Estimated by a model fitted to DFT

{"formula": "TiAl3(112) on top of CaF2(110)", "xc": "estimated r2SCAN+rVV10", "remark": "this method failed a lab check: work of separation", "separation work [J/m^2]": 0.63}
{"formula": "MoB(001) on top of LuNbO4(22-1)", "xc": "estimated r2SCAN+rVV10", "remark": "this method failed a lab check: work of separation", "separation work [J/m^2]": 1.21}
{"formula": "bcc W(100) on top of YPo(100)", "xc": "estimated r2SCAN+rVV10", "separation work [J/m^2]": 2.58}
{"formula": "P63/mmc Zn(0001) on Pnma AlO2H(100)", "xc": "estimated r2SCAN+rVV10", "remark": "this method failed a lab check: work of separation", "separation work [J/m^2]": 0.3}
{"formula": "Ag(111) on top of RuP2(010)", "xc": "estimated r2SCAN+rVV10", "remark": "this method failed a lab check: work of separation", "separation work [J/m^2]": 1.88}
{"formula": "FeAl6(001) on top of Cu2HgSiTe4(103)", "xc": "estimated r2SCAN+rVV10", "remark": "this method failed a lab check: work of separation", "separation work [J/m^2]": 1.54}
{"formula": "VRh3(110) on top of Gd2BiO2(103)", "xc": "estimated r2SCAN+rVV10", "separation work [J/m^2]": 2.53}
{"formula": "Er2O2Se(0001) on top of ZnWO4(110)", "xc": "estimated r2SCAN+rVV10", "separation work [J/m^2]": 1.46}
{"formula": "ZrSi2(001) on top of Li2PdO2(001)", "xc": "estimated r2SCAN+rVV10", "remark": "this method failed a lab check: work of separation", "separation work [J/m^2]": 0.97}
{"formula": "Fe2B(211) on top of BaAg2(011)", "xc": "estimated r2SCAN+rVV10", "separation work [J/m^2]": 1.66}
{"formula": "TlBiS2(10-11) on top of RbLaS2(10-11)", "xc": "estimated r2SCAN+rVV10", "separation work [J/m^2]": 0.83}
{"formula": "P63/mmc SrAgP(0001) on F-43m GaSb(111)A", "xc": "estimated r2SCAN+rVV10", "separation work [J/m^2]": 1.48}
{"formula": "Mo5Si3(110) on top of Dy(10-10)", "xc": "estimated r2SCAN+rVV10", "separation work [J/m^2]": 3.35}
{"formula": "Th3P4(110) on top of TiCoSb(110)", "xc": "estimated r2SCAN+rVV10", "separation work [J/m^2]": 2.4}
{"formula": "hexagonal Co(0001) on top of NdHg(111)", "xc": "estimated r2SCAN+rVV10", "separation work [J/m^2]": 2.78}
{"formula": "MgCu2(110) on top of Rh(111)", "xc": "estimated r2SCAN+rVV10", "separation work [J/m^2]": 3.74}
{"formula": "ZrTe2(0001) on top of Fe3O4(111)", "xc": "estimated r2SCAN+rVV10", "separation work [J/m^2]": 0.86}
{"formula": "c-BN(111)B on top of ZnTe(111)A", "xc": "estimated r2SCAN+rVV10", "separation work [J/m^2]": 1.45}
{"formula": "ThRh3(111) on top of LaS(100)", "xc": "estimated r2SCAN+rVV10", "separation work [J/m^2]": 2.18}
{"formula": "Fd-3m NdPt2(110) on Pna21 ZnSiN2(010)", "xc": "estimated r2SCAN+rVV10", "remark": "this method failed a lab check: work of separation", "separation work [J/m^2]": 2.28}
{"formula": "Pd3S(001) on top of BaF2(111)", "xc": "estimated r2SCAN+rVV10", "remark": "this method failed a lab check: work of separation", "separation work [J/m^2]": 0.55}
{"formula": "P63/mmc Pt2B(10-10) on P-4m2 AlInAs2(112) [zincblende (110)]", "xc": "estimated r2SCAN+rVV10", "remark": "this method failed a lab check: work of separation", "separation work [J/m^2]": 1.7}
{"formula": "Pb(100) on top of β-W(100)", "xc": "estimated r2SCAN+rVV10", "separation work [J/m^2]": 2.63}
{"formula": "Ni(111) on top of Sb(01-15)", "xc": "estimated r2SCAN+rVV10", "separation work [J/m^2]": 2.09}
{"formula": "Re-terminated ReB2(0001)/Ru(0001) interface", "xc": "estimated r2SCAN+rVV10", "remark": "this method has passed no lab check, and failed one on pairs that react", "ideal work of separation (W_sep) [J/m^2]": 5.55}
{"formula": "Al-terminated Ta2AlC(0001)/Cu3Au(111) interface", "xc": "estimated r2SCAN+rVV10", "remark": "this method has passed no lab check, and failed one on pairs that react", "ideal work of separation (W_sep) [J/m^2]": 3.26}
{"formula": "Ti6O(10-10) on top of TiO2(101) (I41/amd)", "xc": "estimated r2SCAN+rVV10", "remark": "this method failed a lab check: work of separation", "separation work [J/m^2]": 3.16}
{"formula": "ε-TaN-type TaN(10−11)/Pd(001) interface", "xc": "estimated r2SCAN+rVV10", "remark": "this method has passed no lab check, and failed one on pairs that react", "ideal work of separation (W_sep) [J/m^2]": 3.63}
{"formula": "Ni(110) on top of WC(10-10)", "xc": "estimated r2SCAN+rVV10", "separation work [J/m^2]": 4.36}
{"formula": "K2SiF6(110) on top of hexagonal Si3N4(10-10)", "xc": "estimated r2SCAN+rVV10", "separation work [J/m^2]": 0.99}
{"formula": "TaIr3(110) on top of AlB2-type YSi2(10-10)", "xc": "estimated r2SCAN+rVV10", "separation work [J/m^2]": 4.8}
{"formula": "Pm(0001) on top of Ag(110)", "xc": "estimated r2SCAN+rVV10", "separation work [J/m^2]": 2.3}